Approximate values: calculated results with some random noise added.

Checked the approximate hybrid DFT (HSE06) pairing energy (E_F at the VBM, isolated defects minus complex) for F at the O position next to Li at the Be position in wurtzite BeO (#186) and got about 0.3 eV.
The approximate DFT (r2SCAN) result for the pairing energy ((La_Hf-Ta_Hf)[0] from La_Hf[-1] + Ta_Hf[+1], isolated defects minus complex) of La on Hf's site next to Ta on Hf's site in HfZrO4 (Pc, an ordered alloy) is about 0.76 eV.
Estimated pairing energy ((Mg_Ga-Sn_Ga)[+1] from Mg_Ga[0] + Sn_Ga[+1], isolated defects minus complex) for Mg at the Ga position next to Sn at the Ga position in beta-Ga2O3 (approximate DFT (r2SCAN)): 0.09 eV.
As for substitutional Ge next to the F interstitial in Si, the pairing energy ((Ge_Si-F_i)[-1] from Ge_Si[0] + F_i[-1], isolated defects minus complex) with approximate hybrid DFT (HSE06) comes out at about 0.2 eV.
The approximate hybrid DFT (HSE06) result for the pairing energy (E_F at the CBM, isolated defects minus complex) of N at the C position next to Ti at the Si position in 4H-SiC (#186) is about 1.1 eV.
